Rough figures, taken from calculations and perturbed at random

1. Si2N2O (Cmc21), F on O's site next to N on O's site: approximate hybrid DFT (HSE06) (remark: F_O–N_O(-2) has rearranged away from the named sites) pairing energy (positive = bound) for F$_{\mathrm{O}}$[-] + N$_{\mathrm{O}}$[-] -> (F$_{\mathrm{O}}$-N$_{\mathrm{O}}$)[2-] -0.15 eV
2. cubic scandium oxide, Mg dopant on a Sc site paired with a Mg dopant on a Sc site: approximate hybrid DFT (HSE06) pairing energy (positive = bound) for neutral pair from neutral constituents 1.08 eV
3. cubic indium oxide, oxygen–indium divacancy: approximate hybrid DFT (HSE06) (remark: the host may rearrange around v_In–v_O(+3); the host may rearrange around v_In(+1)) pairing energy (positive = bound) for V$_{\mathrm{In}}$[+] + V$_{\mathrm{O}}$[2+] -> (V$_{\mathrm{In}}$-V$_{\mathrm{O}}$)[3+] 0.71 eV
4. germanium (Ge), substitutional S paired with substitutional Bi: approximate hybrid DFT (HSE06) pairing energy (positive = bound) for Fermi energy at the conduction band edge 1.52 eV
5. β-gallium oxide (C2/m, monoclinic), Fe dopant on a Ga site paired with a F dopant on an O site: approximate hybrid DFT (HSE06) pairing energy (positive = bound) for F$_{\mathrm{O}}$[+] + Fe$_{\mathrm{Ga}}$[+] -> (F$_{\mathrm{O}}$-Fe$_{\mathrm{Ga}}$)[2+] -0.75 eV
6. IGZO (InGaZnO$_{4}$) (P2/m, monoclinic), interstitial H atom paired with an In vacancy, ordered alloy: approximate hybrid DFT (HSE06) pairing energy (positive = bound) for V$_{\mathrm{In}}$[3-] + H$_{\mathrm{i}}$[+] -> (V$_{\mathrm{In}}$-H$_{\mathrm{i}}$)[2-] 2.02 eV
7. monoclinic ZrO2 (P21/c), Al on Zr's site next to interstitial H: approximate hybrid DFT (HSE06) (remark: the host may rearrange around Al_Zr–H_i(+2); the host may rearrange around Al_Zr(+1)) pairing energy (positive = bound) for Al$_{\mathrm{Zr}}$[+] + H$_{\mathrm{i}}$[+] -> (Al$_{\mathrm{Zr}}$-H$_{\mathrm{i}}$)[2+] -0.05 eV
8. monoclinic HfO2 (P21/c), Si on Hf's site next to Ti on Hf's site: approximate hybrid DFT (HSE06) (remark: the host may rearrange around Si_Hf–Ti_Hf(+2)) pairing energy (positive = bound) for Si$_{\mathrm{Hf}}$[+] + Ti$_{\mathrm{Hf}}$[+] -> (Si$_{\mathrm{Hf}}$-Ti$_{\mathrm{Hf}}$)[2+] 0.42 eV
9. α-quartz silica (P3$_{2}$21, trigonal), S dopant on an O site paired with a Ga dopant on a Si site: approximate hybrid DFT (HSE06) pairing energy (positive = bound) for neutral pair from neutral constituents 1.94 eV
10. argutite (germanium dioxide), interstitial H atom paired with an Al dopant on a Ge site: approximate hybrid DFT (HSE06) pairing energy (positive = bound) for neutral pair from neutral constituents 4.14 eV
11. cubic diamond (carbon), C self-interstitial paired with substitutional As: approximate hybrid DFT (HSE06) pairing energy (positive = bound) for Fermi energy at mid-gap 3.02 eV
12. rutile tin dioxide (P4$_{2}$/mnm, tetragonal), Ta dopant on a Sn site paired with a N dopant on an O site: approximate hybrid DFT (HSE06) pairing energy (positive = bound) for neutral pair from neutral constituents 1.74 eV
13. tetragonal strontium titanate, O vacancy paired with a La dopant on a Sr site: approximate hybrid DFT (HSE06) (remark: sensitive to the host's soft mode; the perfect host can distort, which the reference lacks) pairing energy (positive = bound) for La$_{\mathrm{Sr}}$[+] + V$_{\mathrm{O}}$[2+] -> (La$_{\mathrm{Sr}}$-V$_{\mathrm{O}}$)[3+] 0.15 eV
14. beta-Si3N4 (P63/m), Mg on Si's site next to Si on N's site: approximate hybrid DFT (HSE06) pairing energy (positive = bound) for neutral pair from neutral constituents 5.82 eV
15. aluminum nitride (AlN), N vacancy paired with a S dopant on a N site: approximate hybrid DFT (HSE06) pairing energy (positive = bound) for Fermi energy at the conduction band edge 1.82 eV
16. diamond cubic Si (Fd-3m), Sb on Si's site next to a vacancy of Si: approximate hybrid DFT (HSE06) pairing energy (positive = bound) for Sb$_{\mathrm{Si}}$[+] + V$_{\mathrm{Si}}$[0] -> (Sb$_{\mathrm{Si}}$-V$_{\mathrm{Si}}$)[+] 0.21 eV